crystal	symmetry	system	functional	result
CdAl₄As₄S	R3m	300 K	ML-r²SCAN	lattice thermal conductivity (c) 10.0 W/(m K)
Rb₂CoMnS₄	Fddd	-	ML-r²SCAN+rVV10	spin polarisation at Fermi level -35 %
Zr4Sc2V3Sn6Pd3	P23	-	ML-r²SCAN	cohesive energy 4.89 eV/atom
Zn₃₂Ta₁₅SbO₇₂	P3	-	ML-r²SCAN with spin–orbit coupling	conduction spin splitting 0.0 meV
BeCd₃F₈	Pm3̄m	-	ML-HSE06	reflectance below the gap 0.0436
rubidium tetrafluoroborate	Pnma	-	ML-r²SCAN	Debye temperature of the mean phonon frequency 749 K
C₁₁H₉Cl₂SO₂	P1̄	-	ML-r²SCAN+rVV10 shifted to the HSE06 gap	efficiency of an ideal solar cell 0.5 μm thick by direct absorption 4.4 %
NaThAgBr3Cl3	R-3	-	ML-r²SCAN+rVV10 shifted to the HSE06 gap	Abbe number 32.2
ZnPtB	P1	-	ML-r²SCAN	resistivity times mean free path 28.6 ×10⁻¹⁶ Ω m²
Ba₅SiPb₂Au	Ima2	-	ML-r²SCAN	resistivity times mean free path along best axis 48.2 ×10⁻¹⁶ Ω m²
ZnHgGe₂As₃P	Imm2	-	ML-r²SCAN	largest clamped film e31f 0.231 C/m²
Si₉Ge₈	Cmc2₁	-	ML-r²SCAN+rVV10	density 3.81 g/cm³
Hf₆Th₂S	C2/m	-	ML-r²SCAN	width of hyperbolic range 0.000 eV
Ba₂SrHfMo₂O₉	P3̄m1	-	ML-r²SCAN+U	distance to the next valence band of its spin 0.008 eV
Mg4Rh3Pd	I4/mmm	-	ML-r²SCAN	least unscreened plasma energy over polarisations 5.91 eV
I2SO7	Pmn21	-	ML-r²SCAN+rVV10 and r²SCAN	strongest infrared line 946 cm-1